Machine-learning estimates, not calculations

surrogate r2SCAN+rVV10 gives a SrTiO₃(110)/NaInSe₂(101̄4) junction a work of separation of 0.6 J/m².